Machine-learning estimates for materials that may not exist (not simulated directly):

Within ML-GGA-PBEsol, the K2W2O7 (-124) surface (#2) is found to have an ionization energy of 6.44 eV.